Crystal; Method; Remark; Electron injection barrier [eV]
1L GeS on a Pt(111) electrode; ML-r2SCAN+rVV10 with HSE06 band edges; this method failed a lab check; 1.17
1L MoSe2 on a CoSi2(110) electrode; ML-r2SCAN+rVV10 with HSE06 band edges; this method failed a lab check; 0.68
1L PdS2 on an Os(0001) electrode; ML-r2SCAN+rVV10 with HSE06 band edges; this method failed a lab check; 0.80
1L SnSe2 on a NbN(100) electrode; ML-r2SCAN+rVV10 with HSE06 band edges; this method failed a lab check; 0.02
monolayer BiOCl on Tl(10-10); ML-r2SCAN+rVV10 with HSE06 band edges; this method failed a lab check; -0.38
1L SnS2 on a TiN(100) electrode; ML-r2SCAN+rVV10 with HSE06 band edges; this method failed a lab check; 0.13
1L WSe2 on an Y(0001) electrode; ML-r2SCAN+rVV10 with HSE06 band edges; this method failed a lab check; 0.73
monolayer PbI2 on Tl(10-10); ML-r2SCAN+rVV10 with HSE06 band edges; this method failed a lab check; -0.39